# ML estimates for possibly hypothetical materials (not simulated directly)

When Al2O3-CaO glass (molar ratio 38.9:61.1) is calculated with ML-r2SCAN+rVV10 (remark: a learned potential made the glass), the Young's modulus E is 95 GPa.
When As46O32Sb22 glass is calculated with ML-r2SCAN+rVV10 (remark: a learned potential made the glass), the Young's modulus E is 33.5 GPa.
When La4Sb2O9 (No. 1) is calculated with ML-DFT (r2SCAN), the shear modulus of elasticity is 25.6 GPa.
We ran ML-DFT (r2SCAN) on Ca2Ni2Hf3TiO12 (No. 76) and found that its shear modulus of elasticity is 77 GPa.
We ran ML-HSE06 with spin–orbit coupling on the Ge/Zn0.1875Mg0.8125Se0.125Te0.875 interface grown on GaAs(110) (remark: this method failed a lab check) and found that its conduction-band offset (Zn0.1875Mg0.8125Se0.125Te0.875 minus Ge) is 0.22 eV.
When the Cl_O defect in Sr2V2O7 (No. 12) is calculated with ML-r2SCAN with HSE06 band edges (remark: further charges may be stable), the (0/1+) level relative to the valence band maximum is 3.27 eV.
When a Cr2AlC(0001) (P63/mmc) contact on AlSb(110) (F-43m) is calculated with ML-r2SCAN+rVV10 with HSE06 band edges (remark: this method failed a lab check), the electron barrier height is 0.80 eV.
We ran ML-r2SCAN+rVV10 on K8SrPuTh3Cl26 (No. 58) and found that its hole effective mass is 13.9 m_0.
When Ni(001) on a rock salt-type NaF(110) substrate is calculated with ML-r2SCAN+rVV10 with HSE06 band edges, the electron barrier height is 3.16 eV.
We ran ML-DFT (r2SCAN) on Tb4NiGa3 (No. 123) (remark: 4f levels left out) and found that its predicted bandgap is 0.00 eV.
When Bi2O3-doped La2O3 glass (23 mol% Bi2O3) is calculated with ML-r2SCAN+rVV10 (remark: a learned potential made the glass), the formation energy per atom (E_form) is -3.11 eV/atom.
When Nb3SCl7 (No. 156) is calculated with ML-hybrid DFT (HSE06), the predicted bandgap is 1.66 eV.
When the neutral v_Fe defect in Sr2FeAs2O6 (No. 12) (Fe-rich regime) is calculated with ML-r2SCAN+U, the formation energy E_f is 1.89 eV.
When CdSc2O4 (No. 148) is calculated with ML-r2SCAN0, the low-frequency dielectric constant is 10.5.
When SrSn2O5 (No. 64) is calculated with ML-DFT (r2SCAN), the isotopically pure average lattice thermal conductivity at room temperature (r2SCAN, BTE) is 2.00 W/m·K.
We ran ML-DFT (r2SCAN) on HfTeSe5 (No. 15) and found that its isotopically pure average lattice thermal conductivity at room temperature (r2SCAN, BTE) is 1.67 W/m·K.
When Pb4TiHf3O12 (No. 92) is calculated with ML-DD-r2SCANH with spin-orbit coupling, the predicted bandgap is 4.10 eV.
We ran ML-DFT (r2SCAN) on SrCuAs2O7 (No. 2) and found that its hole effective mass is 15.1 m_0.
We ran ML-r2SCAN+rVV10 with HSE06 band edges on Ca3WO6(010) (P21/c) grown on KF(100) (Fm-3m) and found that its valence-band offset (Ca3WO6 minus KF) is 2.71 eV.
When NiBi2 on 3C-SiC(001) is calculated with ML-r2SCAN with HSE06 band edges (remark: this method failed a lab check), the electron barrier height is 0.66 eV.
We ran ML-r2SCAN with HSE06 band edges on the v_S defect in HfOS (No. 198) (remark: further charges may be stable) and found that its (0/1+) level relative to the valence band maximum is 2.76 eV.
When LiBiO2(UO3) (No. 148) is calculated with ML-DFT (r2SCAN) (remark: without LO-TO splitting), the maximum zone-center phonon frequency (no LO-TO splitting) is 758 1/cm.
When Ba7Ga6C36 (No. 189) is calculated with ML-DFT (r2SCAN), the ρ(300 K) is 14.7 micro-ohm cm.
When NiS(11-20) (R3m) on top of SrTa4O11(11-20) (P6322) is calculated with ML-r2SCAN+rVV10 (remark: this method failed a lab check), the W_sep is 0.75 J/m².